# Values estimated by a neural network for known or invented materials (not simulated directly)

We ran ML-r²SCAN and r²SCAN+rVV10 on BaPdSe (P213) and found that its ε_∞ is 10.2.
We ran ML-DFT-r2SCAN on PbTeI6 (C2/c) and found that its ion-clamped dielectric constant (r²SCAN) is 7.02.
When Na3In3PoCl13 (C2/m) is calculated with ML-r²SCAN and r²SCAN+rVV10, the ε_∞ is 3.08.
We ran ML-DFT-HSE06 on GeTcO4 (C2/m) and found that its ε_∞ is 5.55.